Output of a DFT surrogate for real and hypothetical materials:

ML-r2SCAN+rVV10 run on La3BiIn (Pm-3m), neutral In vacancy, In-rich finished: formation enthalpy = 2.13 eV
ML-r2SCAN run on MgTiCu4 (P4/mmm), neutral Ti vacancy, Ti-rich finished: formation enthalpy = 2.00 eV
ML-r2SCAN run on F2OPb2Se2Ti2 (I4/mmm, tetragonal), neutral vacant Pb site, Pb-rich regime finished: formation enthalpy = 0.37 eV
ML-r2SCAN+U run on GaO4V (Cmcm, orthorhombic), neutral vacant vanadium site, V-rich regime finished: formation enthalpy = 12.24 eV
ML-r2SCAN run on K3Mn2O8 (R-3m, rhombohedral), neutral vacant O site, O-rich regime finished: formation enthalpy = 0.86 eV
ML-r2SCAN run on AsCdGaO (P1, triclinic), neutral vacant Ga site, Ga-rich regime finished: formation enthalpy = 3.36 eV
ML-r2SCAN+U run on perovskite KO3U, neutral vacant U site, U-rich regime finished: formation enthalpy = 11.25 eV
ML-r2SCAN run on La8PtRh2Ru (P2/m, monoclinic), neutral vacant La site, La-rich regime finished: formation enthalpy = 2.14 eV
ML-r2SCAN+rVV10 run on La2Ir (I4/mmm), neutral La vacancy, La-rich finished: formation enthalpy = 2.13 eV
ML-r2SCAN run on Al6Cu2Ni (I4/mmm, tetragonal), neutral vacant Cu site, Cu-rich regime finished: formation enthalpy = 1.37 eV
ML-r2SCAN run on Ba9In3O2 (P-3m1, trigonal), neutral vacant In site, In-rich regime finished: formation enthalpy = 1.34 eV
ML-r2SCAN+rVV10 run on Pb2ZrTiO6 (Cm), neutral O vacancy, O-rich finished: formation enthalpy = 5.29 eV
ML-r2SCAN run on Mn2SbSe6 (P-31m, trigonal), neutral vacant Sb site, Sb-rich regime finished: formation enthalpy = 2.52 eV
ML-r2SCAN run on Al3BrO9Sr5 (Pnma, orthorhombic), neutral vacant Br site, Br-rich regime finished: formation enthalpy = 5.19 eV
ML-r2SCAN+rVV10 run on Al2Te3 (P42/mnm, tetragonal), neutral vacant Al site, Al-rich regime finished: formation enthalpy = 2.82 eV
ML-r2SCAN run on MgSr (R3m, rhombohedral), neutral vacant Sr site, Sr-rich regime finished: formation enthalpy = 1.36 eV
ML-r2SCAN run on C6Ni23 (Fm-3m, cubic), neutral vacant Ni site, Ni-rich regime finished: formation enthalpy = 0.68 eV
ML-r2SCAN run on Ga2Pd9Sb (P4/mmm, tetragonal), neutral vacant Ga site, Ga-rich regime finished: formation enthalpy = 2.89 eV
ML-r2SCAN run on CaHfRh2 (P4/mmm, tetragonal), neutral vacant Hf site, Hf-rich regime finished: formation enthalpy = 3.97 eV
ML-r2SCAN run on RaS (Pm-3m, cubic), neutral vacant Ra site, Ra-rich regime finished: formation enthalpy = 5.81 eV
ML-r2SCAN run on AgSi3Te (R-3c, rhombohedral), neutral vacant Si site, Si-rich regime finished: formation enthalpy = 0.68 eV
ML-r2SCAN run on Cu8Li6Mo12O48Sn (P1, triclinic), neutral vacant O site, O-rich regime finished: formation enthalpy = 1.88 eV
ML-r2SCAN run on BaBiO3 (C2/m, monoclinic), neutral vacant Bi site, Bi-rich regime finished: formation enthalpy = 3.53 eV
ML-r2SCAN run on NaO8V4 (I4/m, tetragonal), neutral vacant O site, O-rich regime finished: formation enthalpy = 3.77 eV